Learned estimates of DFT results (not calculations).

## orthorhombic MnAs2 [Pnma, #62]
ML-DFT (r2SCAN) results
ΔEf: -0.22 eV/atom

## monoclinic BaIn2HfF8 [P2/m, #10]
ML-hybrid DFT (HSE06) results
estimated electronic band gap: 2.98 eV

## Cmcm BaPdS2(010) on I4/mmm Ba2ZrS4(001)
ML-r2SCAN+rVV10 with HSE06 band edges results
valence band lineup (BaPdS2 measured from Ba2ZrS4): 0.34 eV

## trigonal Ga2SbF6 [P-3m1, #164]
ML-r2SCAN+rVV10 results
estimated electronic band gap: 0.66 eV

## cubic HfRu(110) deposited on rhombohedral Al2O3(01-12)
ML-r2SCAN+rVV10 with HSE06 band edges results
remark: this method failed a lab check
n-SBH: 3.47 eV

## monoclinic ORhN2 [Cc, #9]
ML-DFT (r2SCAN) results
bulk modulus B0: 90 GPa

## Bi2Se3 monolayer on a HfSiS electrode
ML-r2SCAN+rVV10 results
work per unit area to rigidly separate the interface: 0.30 J/m²

## amorphous iron-cobalt-boron (72 at.% Fe, 5 at.% Co and 23 at.% B)
ML-DFT (r2SCAN) results
remark: a learned potential made the glass; the modulus is about 15% above a fully relaxed glass's
elastic modulus: 184 GPa

## PSn2CoO4 [Imma]
ML-hybrid DFT (HSE06) results
estimated electronic band gap: 1.21 eV

## monoclinic ThBe7NbGeB [Cm, #8]
ML-DFT (r2SCAN) results
modulus of elasticity in shear: 129 GPa

## monoclinic Th3Pd2P3 [Cm, #8], (0 1 0) slab
ML-r2SCAN+rVV10 results
work function Φ: 3.58 eV

## V3Co4Zn [P4/mmm]
ML-DFT (r2SCAN) results
Drude plasma frequency: 2.80 eV

## Au3Os on amorphous HfO2
ML-DFT (r2SCAN) results
remark: a learned potential made the glass
unrelaxed Wad: 0.70 J/m²

## RbDySe2 [R-3m]
ML-r2SCAN+rVV10 results
remark: without LO-TO splitting
maximum zone-center phonon frequency (no LO-TO splitting): 183 cm-1

## Ir(111) on Ca-ended CaSnO3(010) (orthorhombic perovskite structure)
ML-r2SCAN+rVV10 results
remark: this method failed a lab check
ideal work of separation (W_sep): 1.13 J/m²

## hexagonal MoS2(0001) covered by cubic CaO(100)
ML-r2SCAN+rVV10 results
remark: this method failed a lab check
separation work: 0.42 J/m²

## film of a-Si0.8Tm0.2O1.9 on MoSe2 monolayer
ML-r2SCAN with hybrid band edges results
remark: a learned potential made the glass; this method failed a lab check; 4f levels left out
electron injection barrier: 2.36 eV

## LaAgTi2O6 [Cmmm], (010) surface
ML-DFT (r2SCAN) results
ionization energy: 5.93 eV

## In0.5Ga0.5As/In0.8125Al0.1875As0.0625P0.9375 on GaSb(001)
ML-HSE06+SOC results
remark: this method failed a lab check
valence band lineup (In0.5Ga0.5As measured from In0.8125Al0.1875As0.0625P0.9375): 0.39 eV

## ZnPtBr6 [Ibam], (100) surface
ML-DFT (r2SCAN) results
ionization energy: 6.84 eV

## monoclinic Ba2Na3GaPt [Cm, #8]
ML-DFT (r2SCAN) results
estimated electronic band gap: 0.00 eV

## rhombohedral MnZr(BO3)2 [R-3, #148], at 300 K
ML-r2SCAN+U results
kL (no isotope scattering): 6.6 W/m·K

## orthorhombic Cs3CoO2 [Pmc21, #26]
ML-r2SCAN+rVV10 results
effective mass of electrons: 1.44 mₑ

## InAs0.125P0.875/In0.3125Al0.25Ga0.4375As0.8125Sb0.1875 on Zn0.625Cd0.375Se(001)
ML-HSE06+SOC results
remark: this method failed a lab check
valence band lineup (InAs0.125P0.875 measured from In0.3125Al0.25Ga0.4375As0.8125Sb0.1875): -0.47 eV

## trigonal InAl3S6 [P31, #144], Al–In exchange defect, charge: 0
ML-r2SCAN+rVV10 results
close anti-site pair energy: 0.06 eV

## melt-quenched amorphous Sn16.3In7.4Ge7.1Al4.6O64.7
ML-r2SCAN+rVV10 results
remark: a learned potential made the glass
elastic modulus: 116 GPa

## hexagonal Sm(OH)3
ML-GW (G₀W₀@r2SCAN) results
remark: 4f levels left out
estimated electronic band gap: 6.58 eV

## hexagonal Y6AlIn2 [P-62m, #189]
ML-DFT (r2SCAN) results
estimated electronic band gap: 0.00 eV

## cubic CdRh2Se4 [Fd-3m, #227]
ML-DFT (r2SCAN) results
valence-band hole effective mass: 2.23 mₑ

## bct In(110) deposited on rhombohedral RbNdO2(0001)
ML-r2SCAN+rVV10 with HSE06 band edges results
remark: this method failed a lab check; 4f levels left out
n-SBH: 4.09 eV

## orthorhombic Rb2PtS2(001) covered by NaCl-type LiI(100), fit 3
ML-r2SCAN+rVV10 results
remark: this method failed a lab check
separation work: 0.22 J/m²

## melt-quenched amorphous Ta25.36Si2.59W0.86O71.18
ML-r2SCAN+rVV10 results
remark: a learned potential made the glass
elastic modulus: 86 GPa